In place of calculations or measurements, all entries below give a machine-learned model's estimate of what the named method would yield. Some random noise has been added.

We consider the PdSi/Ge(111) interface with substitutional Mg (remark: an idealized interface), for which the ML-r2SCAN interface segregation energy (lowest-energy interface site minus semiconductor bulk site) is -2.42 eV.
[ML-r2SCAN] The bulk-to-interface transfer energy (dopant energy at the best interface site minus that in the semiconductor) for an extra Cr atom between lattice sites at the interface between Ca5Ge3 and SiGe(001) (remark: an idealized interface) is about -0.6 eV.
Turning to the Pt/Si(110) heterointerface hosting a single O interstitial (remark: an idealized interface), the ML-r2SCAN minimum segregation energy (interface minus semiconductor interior, at the most favourable site) amounts to -1.26 eV.
For one Be atom in place of a host Si atom at the interface that Si(001) forms with amorphous Si0.7Ge0.3O2 (remark: an idealized interface; a learned potential made the glass), we find the ML-r2SCAN minimum segregation energy (interface minus semiconductor interior, at the most favourable site) to be -1.9 eV.
For the C_i defect at the interface of SiGe(001) with an overlayer of V3Ge (remark: an idealized interface), the interface segregation energy (referenced to the dopant inside the semiconductor, negative if the best interface site attracts it) at the ML-r2SCAN level of theory is -2.93 eV.
The value we adopt for the ML-r2SCAN segregation energy (minimum dopant energy over interface sites minus its energy within the semiconductor) of one B atom in an interstitial position at the Y2In (relaxed from COD 1539401)/Si(001) interface (remark: an idealized interface) is about -3.1 eV.
